Estimates, from a fitted model

Columns: ML-estimated refractive index n; ML-estimated static dielectric constant ε_s; ML-estimated Debye temperature Θ_D [kelvins]; ML-estimated energy gap [eV]; ML-estimated heat conductivity [W/(m K)]
ReAsOF10 1.45 3.95 176 4.1 1.08
Li2SiS3 2.06 7.0 379 4.2 4.29
Y2Ir2S7 3.25 14.0 310 1.4 5.1
Cs1.97Na0.03TlBiF6 1.65 16.2 169 3.8 0.54
Ag10InP3S14 2.48 9.8 193 2.3 0.336
La2O2(OsN2) 2.84 23.9 361 0.52 4.12
Fe3C10SO10 1.79 4.96 323 3.5 4.94
Ca2SO5 1.62 9.0 448 6.4 2.31
Ga1.9Al0.1O3 1.92 11.2 565 5.1 8.0
K3InC6N6 1.43 4.08 142 6.7 2.08
K2MgMoSeS4 2.17 8.2 206 2.1 1.21
SrMgSiO4 1.66 8.6 538 7.1 2.31
NaH3TeO5 (Cc) 1.65 8.2 389 3.9 1.68
Ga0.998Co0.002HO2 1.84 11.5 636 4.9 6.2
Ca2Zn2TeSeO2 2.36 12.0 269 2.6 1.90
InV2BiO8 2.27 27.3 340 2.4 2.00